rhombohedral Er-Cu-Be compound ErCu₄Be (R3m), (101̄7)-oriented surface | ML-DFT (r2SCAN) | surface energy γ 1.70 J m⁻²
cubic Zr-Nb-Ru compound ZrNbRu₂ (Fm3̄m), (311)-oriented surface | ML-DFT (r2SCAN) | surface energy γ 2.17 J m⁻²
phosphorene monolayer on a HfSiS electrode | ML-r2SCAN+rVV10 | rigid work of separation 0.31 J m⁻²
RhSc on amorphous HfO2 | ML-DFT (r2SCAN) (remark: a learned potential made the glass) | unrelaxed work of adhesion 3.42 J m⁻²
a-Si₇₆N₂₄ (at.%, mass density 2.448 g cm⁻³) | ML-r2SCAN+rVV10 (remark: a learned potential made the glass) | ΔE_f -0.23 eV/atom
4H-SiC covered by a-Sc₀.₈Mg₀.₂O₁.₄ | ML-r2SCAN with hybrid band edges (remark: a learned potential made the glass; this method failed a lab check) | conduction band offset (CBO, Sc₀.₈Mg₀.₂O₁.₄ relative to 4H-SiC) 0.60 eV
amorphous Fe0.8Si0.2S1.6 on GaN | ML-r2SCAN with hybrid band edges (remark: a learned potential made the glass; this method failed a lab check) | conduction band offset (CBO, Fe₀.₈Si₀.₂S₁.₆ relative to GaN) 1.25 eV
CdZnS2 (I-42d), (102) surface | ML-r2SCAN+rVV10 | ionization energy 6.31 eV
Co9As2PPt3 (Pm-3m) | ML-DFT (PBEsol) | electron-phonon resistivity at 300 K 40.4 micro-ohm cm
triclinic C₁₄H₁₂Cl₃NO₄ (P1̄) | ML-r2SCAN+rVV10 | average electron effective mass 8.9 m0
ErAu2Zn (Pmmn) | ML-DFT (r2SCAN) (remark: 4f levels left out) | estimated E_g 0.00 eV
Ca3MoO6 (Cc) | ML-hybrid DFT (HSE06) | optical dielectric constant 3.86
Fm-3m MgO(100) on P6/mmm LaZn5(10-10) | ML-r2SCAN+rVV10 (remark: this method failed a lab check) | work of separation 0.90 J m⁻²
Ta3Si (Cmcm) | ML-DFT (r2SCAN) | formation enthalpy -0.45 eV/atom
a-Al₅₁N₃₁H₁₈ (mass density 2.312 g cm⁻³) | ML-DFT (r2SCAN) (remark: a learned potential made the glass) | dielectric constant κ (static) 8.5
orthorhombic CoPd₅Si₃ (cobalt palladium silicide) (Amm2), (131)-oriented surface | ML-DFT (r2SCAN) | electron work function 4.80 eV